Learned estimates of DFT results (not first-principles results)

Formula, Functional, Remark, ε_s
amorphous 40BaO-33SiO₂-27HfO₂ (mol%), ML-DFT-r2SCAN, a learned potential made the glass, 12
amorphous Fe76La24 oxynitride with 49% N, ML-DFT-r2SCAN, a learned potential made the glass, 20
amorphous As49Se41S10, ML-DFT-r2SCAN, a learned potential made the glass, 11
amorphous As₁₇Ge₆S₆₉Te₈, ML-DFT-r2SCAN, a learned potential made the glass, 8
amorphous B57Si43 oxynitride with 55% N, ML-DFT-r2SCAN, a learned potential made the glass, 5.1
amorphous Al₀.₆₈Si₀.₃₂O₀.₉₁₈N₀.₄₉₄, ML-DFT-r2SCAN, a learned potential made the glass, 8
amorphous Ag57Ga23In15Zr5 oxide, ML-DFT-r2SCAN, a learned potential made the glass, 16
amorphous Si63Mo36Ca1 oxynitride with 58% N, ML-DFT-r2SCAN, a learned potential made the glass, 12
amorphous Ge₂₇Si₁₃Te₃₈S₂₂, ML-DFT-r2SCAN, a learned potential made the glass, 15
amorphous Hf59Ba41 oxide, ML-DFT-r2SCAN, a learned potential made the glass, 16
amorphous Ge36S33Te31, ML-DFT-r2SCAN, a learned potential made the glass, 15
amorphous 62.8HfO₂-16.3Ta₂O₅-20.9TiO₂ (mol%), ML-DFT-r2SCAN, a learned potential made the glass, 20